Estimates, from a fitted model

Table. ML-estimated Debye temperature [K].
Mo₃B₄ is 781
orthorhombic SrAs₃Ru₅ (Cmcm) is 328
Ti₄Co₂N is 451
Bi2LiPt2 is 143
VMo2Se4 is 271
Ti₀.₈₃₄Zr₀.₂₆₄Al₀.₃₆₀₈Si₀.₅₄₁₂ is 544
TmPtC is 276
Al₂Yb₃ is 201